Estimated by a model fitted to DFT

We ran ML-estimated HSE06 on the Au_Si-Cl_C pair in 3C-SiC and found that its binding energy associated with Au_Si(-2) + Cl_C(+2) → Au_Si–Cl_C(0) is 3.89 eV. We ran ML-predicted HSE06 on a nearest-neighbor pair of Ta on the Hf site and I on the O site in monoclinic HfO2 and found that its complex binding energy, I_O(+1) + Ta_Hf(0) → I_O–Ta_Hf(+1) is 0.48 eV. We ran ML-estimated HSE06 on Sn substituting for Al with interstitial K as its nearest neighbour in alpha-Al2O3 [R-3c] and found that its association energy for Sn_Al(-1) + K_i(-1) → Sn_Al–K_i(-2) is 1.14 eV. When As on interstitial sites in charge state -1 in ZrO2 [P42/nmc] (tetragonal) is calculated with surrogate r2SCAN, the diffusion barrier is 0.86 eV.